Estimated by a model fitted to DFT

| formula | method | remark | result |
|---|---|---|---|
| tetragonal Nb5Te4(100)/rhombohedral Bi2Te2S(0001) stack | ML-predicted r2SCAN+rVV10 | this method failed a lab check: work of separation | interface separation energy 0.18 J/m2 |
| cubic LuMg(111)/tetragonal TiAl3(001) stack | ML-predicted r2SCAN+rVV10 | - | interface separation energy 2.42 J/m2 |
| orthorhombic NiGe(001)/tetragonal CuAu(110) stack | ML-predicted r2SCAN+rVV10 | - | interface separation energy 2.39 J/m2 |
| hexagonal LaCu2(10-11)/cubic Ge(111) stack | ML-predicted r2SCAN+rVV10 | this method failed a lab check: work of separation | interface separation energy 2.17 J/m2 |
| β-Mo2N(101)/orthorhombic Cu3Ge(100) stack | ML-predicted r2SCAN+rVV10 | - | interface separation energy 3.86 J/m2 |
| TaN-terminated tungsten carbide-type TaN(10−11)–Sr(111) interface | ML-predicted r2SCAN+rVV10 | this method has passed no lab check, and failed one on pairs that react | work of interfacial separation per unit area 2.2 J/m2 |
| Ti(0001) on VC(001) (rock salt structure) | ML-predicted r2SCAN+rVV10 | this method has passed no lab check, and failed one on pairs that react | work of interfacial separation per unit area 4.47 J/m2 |
| cubic Mo3Ge(100)/cubic Laves phase YNi2(100) stack | ML-predicted r2SCAN+rVV10 | - | interface separation energy 4.29 J/m2 |
| Pm-3n V3Si(110) on Fm-3m Au(110) | ML-predicted r2SCAN+rVV10 | - | interface separation energy 4.21 J/m2 |
| hexagonal LiPd(0001)/orthorhombic Y3TaO7(110) stack | ML-predicted r2SCAN+rVV10 | this method failed a lab check: work of separation | interface separation energy 1.43 J/m2 |
| P-6m2 NbN(10-11) on Fd-3m ScNi2(100) | ML-predicted r2SCAN+rVV10 | - | interface separation energy 3.31 J/m2 |
| hexagonal ZrNi3(0001)/tetragonal Cu2CdSiTe4(001) stack | ML-predicted r2SCAN+rVV10 | this method failed a lab check: work of separation | interface separation energy 1.73 J/m2 |
| cubic ScPt3(100)/NaCl-type ThGe(100) stack | ML-predicted r2SCAN+rVV10 | - | interface separation energy 3.67 J/m2 |
| I4/mmm MoSi2(001) on Fm-3m Cs2TeCl6(100) | ML-predicted r2SCAN+rVV10 | this method failed a lab check: work of separation | interface separation energy 0.37 J/m2 |
| MAX-phase V2GaC(0001)/CsCl-type NdZn(110) stack | ML-predicted r2SCAN+rVV10 | - | interface separation energy 3.21 J/m2 |
| Pm-3m LaMg(110) on P63/mmc PdTe(10-11) | ML-predicted r2SCAN+rVV10 | - | interface separation energy 2.34 J/m2 |
| cubic Cu3Au(111)/rhombohedral Bi(0001) stack | ML-predicted r2SCAN+rVV10 | - | interface separation energy 1.14 J/m2 |
| tetragonal Hf3Si2(100)/monoclinic NbSb2(001) stack | ML-predicted r2SCAN+rVV10 | - | interface separation energy 3 J/m2 |
| OsB2(110)–NiAl(110) interface | ML-predicted r2SCAN+rVV10 | this method has passed no lab check, and failed one on pairs that react | work of interfacial separation per unit area 3.46 J/m2 |
| tetragonal MnPd(110)/anti-ThCr2Si2-type Gd2BiO2(101) stack | ML-predicted r2SCAN+rVV10 | - | interface separation energy 1.9 J/m2 |
| B2 HoMg(110)/hexagonal Tm(0001) stack | ML-predicted r2SCAN+rVV10 | - | interface separation energy 2.16 J/m2 |
| Fm-3m TiN(100) on Pnma BaCl2(100) | ML-predicted r2SCAN+rVV10 | this method failed a lab check: work of separation | interface separation energy 0.38 J/m2 |
| hexagonal Tm(0001)/L21 Co2FeAl(111) stack | ML-predicted r2SCAN+rVV10 | - | interface separation energy 4.31 J/m2 |
| Fm-3m TiN(100) on I4/mcm RbN3(112) | ML-predicted r2SCAN+rVV10 | this method failed a lab check: work of separation | interface separation energy 0.72 J/m2 |
| monoclinic Ti8Se3(001)/cubic ZnSe(110) stack | ML-predicted r2SCAN+rVV10 | this method failed a lab check: work of separation | interface separation energy 1.56 J/m2 |
| tetragonal HfO2(101)/hexagonal LaSeF(0001) stack | ML-predicted r2SCAN+rVV10 | - | interface separation energy 1.21 J/m2 |
| orthorhombic PdF4(010)/tetragonal AgLaOS(001) stack | ML-predicted r2SCAN+rVV10 | - | interface separation energy 1.75 J/m2 |
| P4/nmm TaMoN(001) on P-43m Cu3NbS4(110) | ML-predicted r2SCAN+rVV10 | this method failed a lab check: work of separation | interface separation energy 1.02 J/m2 |
| hexagonal La(0001)/WC-type MoP(10-11) stack | ML-predicted r2SCAN+rVV10 | - | interface separation energy 3.12 J/m2 |
| Sc(0001) on TiO2(001) (brookite structure) | ML-predicted r2SCAN+rVV10 | this method failed a lab check: a work of adhesion's change between two substrates | work of interfacial separation per unit area 2.88 J/m2 |
| Pmc21 ScAlN2(110) [wurtzite (10-10)] on R-3m RbSmSe2(10-11) | ML-predicted r2SCAN+rVV10 | - | interface separation energy 0.82 J/m2 |
| B2 HoMg(110)/hexagonal Ni3N(11-21) stack | ML-predicted r2SCAN+rVV10 | - | interface separation energy 3.68 J/m2 |